Estimated by a model fitted to DFT

zinc-blende SiGe, complex of substitutional iodine on the silicon sublattice and a silicon vacancy, an ordered alloy; ML-estimated HSE06 (remark: shallow levels aren't counted); +2/+1 transition level relative to the CBM (downward): 0.97 eV
germanium, mobile interstitial Hf in the +4 charge state; ML-predicted r2SCAN; migration energy: 1.43 eV
4H-SiC, single Ni interstitial directly beside one Ge atom in place of a host Si atom; ML-HSE06; binding energy of the -1 complex: 0.07 eV
La2O3 (P-3m1), vacancy-mediated As_La (V_La partner) in charge state -1, hexagonal; ML-estimated r2SCAN; migration barrier: 2.17 eV
monoclinic HfO2 (P21/c), one Cr atom in an interstitial position as a nearest neighbour of Cd on the Hf sublattice; surrogate HSE06 (remark: shallow levels aren't counted); transition level above valence band (-1/-2): 4.38 eV
θ-Al2O3, Sn occupying one Al site with W at a site normally held by Al as its nearest neighbour; surrogate HSE06; reaction energy gain for Sn_Al(+1) + W_Al(0) → Sn_Al–W_Al(+1): 0.07 eV
rutile SnO2, substitutional Si on the Sn sublattice next to a Mn_i interstitial; estimated HSE06 (remark: shallow levels aren't counted); position of the +4/+3 level above the VBM: 0.58 eV
zinc-blende InP, empty In lattice site next to the N_P substitutional defect; ML-predicted HSE06 (remark: shallow levels aren't counted); transition level above valence band (-2/-3): 0.99 eV
AlAs (F-43m), La_Al with a neighbouring V_Al [-3], zinc-blende; surrogate HSE06; rate-limiting migration barrier: 2.35 eV
β-Ga2O3, interstitial N atoms in charge state +5; estimated HSE06; kinetic barrier to long-range diffusion: 1.73 eV
AlN, Pd on interstitial sites [+2], wurtzite; ML-predicted r2SCAN; rate-limiting migration barrier: 1.74 eV
Si2N2O (Cmc21), Fe migration by the interstitial mechanism, orthorhombic, charge +1; ML-predicted r2SCAN; migration barrier: 0.46 eV